Rough figures, taken from calculations and perturbed at random.

This section concerns a hydrogen interstitial complexed with a phosphorus substitutional on nitrogen in wurtzite gallium nitride (P6$_{3}$mc, #186), whose metastable transition level above valence band (0/-1) in approximate r2SCAN is 1.96 eV.
The short answer is that the approximate HSE06 metastable transition level above valence band (0/-1) for Si on Sc's site next to Si on Sc's site in cubic Sc2O3 (Ia-3) is 5.6 eV.
The approximate HSE06 metastable transition level above valence band (+2/+1) for an arsenic vacancy complexed with a silicon substitutional on arsenic in zinc blende gallium arsenide (F$\bar{4}$3m, #216) is about 1.24 eV.
If approximate HSE06 is used for a hydrogen interstitial complexed with a nitrogen substitutional on oxygen in cubic scandia, the resulting metastable transition level above valence band (+4/+3) is 0.6 eV.
Checked the approximate HSE06 metastable transition level above valence band (+5/+4) for an indium substitutional on hafnium complexed with a carbon substitutional on oxygen in baddeleyite-type hafnia (remark: the host may rearrange around C_O–In_Hf(+5)) and got about 2.93 eV.
For the metastable transition level above valence band (-1/-2) for a strontium substitutional on hafnium in ferroelectric orthorhombic hafnia, the approximate r2SCAN value is about 0.72 eV.
In this work, the metastable transition level above valence band (+2/+1) for a silicon substitutional on gallium complexed with a fluorine substitutional on nitrogen in wurtzite gallium nitride at the approximate r2SCAN level is 1.5 eV.
The metastable transition level above valence band (-2/-3) that approximate r2SCAN assigns to a hydrogen interstitial complexed with a beryllium vacancy in wurtzite beryllium oxide is about 5.73 eV.
Our approximate r2SCAN estimate of the metastable transition level above valence band (+2/+1) for an oxygen vacancy complexed with a gallium substitutional on aluminum in theta-aluminum oxide (C2/m, #12) (remark: Ga_Al–v_O(+2) has rearranged away from the named sites) is about 1.39 eV.
For the metastable transition level above valence band (+1/0) for a silicon substitutional on germanium complexed with a nitrogen substitutional on oxygen in rutile germania, the approximate r2SCAN value is -0.24 eV.
At the approximate HSE06 level, the metastable transition level above valence band (-2/-3) for an oxygen vacancy complexed with a fluorine substitutional on oxygen in cubic scandia (Ia$\bar{3}$, #206) is 5.8 eV.
The approximate HSE06 functional places the metastable transition level above valence band (-1/-2) for an yttrium substitutional on zirconium complexed with a fluorine substitutional on oxygen in zircon-type ZrSiO$_{4}$ (remark: the host may rearrange around F_O–Y_Zr(-2)) at 5.54 eV.
The metastable transition level above valence band (+1/0) that approximate r2SCAN assigns to a cadmium vacancy complexed with an arsenic substitutional on tellurium in zinc blende cadmium telluride (F$\bar{4}$3m, #216) (remark: the host may rearrange around As_Te–v_Cd(0); As_Te–v_Cd can rearrange into a lower defect) is 0.06 eV.
The approximate r2SCAN metastable transition level above valence band (+1/0) for C on N's site next to a vacancy of N in wurtzite GaN (P63mc) is 0.0 eV.
